* film of NaBr(100) [Fm-3m] on Ca3BiN(110) [Pm-3m]: ML-r²SCAN+rVV10 (remark: this method failed a lab check) work per unit area to separate the interface into two free surfaces 0.38 J m-2
* Y4Al3Si [Imm2]: ML-r²SCAN plasma energy ħω_p 2.62 eV